Estimates, from a fitted model

For each compound: ML-estimated band gap [eV]; ML-estimated Debye temperature θ_D [K]
La1.8Nd0.2Hf2O7: 5.10 455
cubic BaCe2Te4 (I-43d): 1.33 181
NaBiSO: 1.46 230
FeTeBr6.95Pt0.05: 1.84 120
Na4IrRu0.95Pt0.05O6: 0.37 362
Mg0.5V2Zn0.5O6: 2.45 457
C6.3Ge0.7H6Cl2O3Se: 3.51 226
RbHgBr3: 3.02 127
Sr3SnSb1.7As0.3Se8: 1.04 198
Pm-3m W0.9Te0.1O3: 2.60 432
Hg3Te2I1.2Cl0.8: 2.27 107
CaC2(SeN)2: 4.01 260
Mg2BiVO6: 2.94 393
Cd0.93Mg0.07Se: 1.93 183
FC0.92Cs0.08: 4.48 207
Cs2KPrF6: 8.95 218
BaTe0.8W0.2O4: 3.49 312
Rb2LiSbBr6: 2.52 138
RbLiSe: 3.19 225
Cs1.6Tl0.4NaYI6: 3.28 113
Na3Sb0.97Ge0.03: 1.06 255
monoclinic K2PtO3 (C2/m): 1.51 297
MgN2H6Cl1.98I0.02: 6.38 362
Li0.2La0.8TiO3: 2.64 516